# Output of a DFT surrogate for possibly hypothetical materials (not first-principles results)

With ML-r2SCAN meta-GGA, we obtain for Mg14IrN in Amm2, no. 38 a degree of spin polarisation at the Fermi energy of 2 %.
Calculations on a V_Zn center in ordered Hg0.5Zn0.5Se in Pna21, no. 33 (in the growth that favours it most) with ML-r2SCAN+rVV10 with HSE06 band edges (remark: further charges may be stable) yield a charge-state 0 formation energy (EF at the VB maximum) of 1.48 eV.